ML-r2SCAN gives Lu2MgCu3 (P-3m1, No. 164) an imaginary part of the dielectric constant due to interband transitions at 5 eV of 7.11.
ML-r²SCAN+rVV10 predicts that La45Ge28S27 glass (remark: a learned potential made the glass) has an average atomic coordination of 7.4.